Estimates for ideal, clean interfaces

## Hf(0001) in contact with Nb-terminated Nb2AlC(0001)
surrogate r2SCAN+rVV10 results
remark: this method has passed no lab check, and failed one on pairs that react
work of separation: 4.66 J/m²